Estimates for ideal, clean interfaces

Pm-3m CuAu3(100) on Pm-3m NdHg(100) by ML-estimated r2SCAN+rVV10 -> work of separation 3.1 J m⁻²
CuZn (110) on CdF₂ (111) (fluorite structure) by ML-estimated r2SCAN+rVV10 (remark: this method failed a lab check: a work of adhesion's change between two substrates) -> work of separation 0.7 J m⁻²
TiAl₃ (112) [I4/mmm] grown on K₂S₃ (010) [Cmc2₁] by ML-estimated r2SCAN+rVV10 (remark: this method failed a lab check: work of separation) -> work of separation 2.2 J m⁻²
NdOBr (001) [P4/nmm] grown on ZrO₂ (001) [P4₂/nmc] by ML-estimated r2SCAN+rVV10 -> work of separation 0.3 J m⁻²
IrSi (101) [Pnma] grown on LiI (100) [Fm3̄m] by ML-estimated r2SCAN+rVV10 (remark: this method failed a lab check: work of separation) -> work of separation 0.4 J m⁻²
InGaAs₂ (001) [P4̄m2] [zincblende (100)] grown on LaCuOS (102) [P4/nmm] by ML-estimated r2SCAN+rVV10 -> work of separation 0.8 J m⁻²
PrHg (110) [Pm3̄m] grown on Zr₃Te (100) [I4̄] by ML-estimated r2SCAN+rVV10 -> work of separation 2.1 J m⁻²
Sr (001) on Ti₂N (110) (anti-rutile structure) by ML-estimated r2SCAN+rVV10 (remark: this method has passed no lab check, and failed one on pairs that react) -> work of separation 1.5 J m⁻²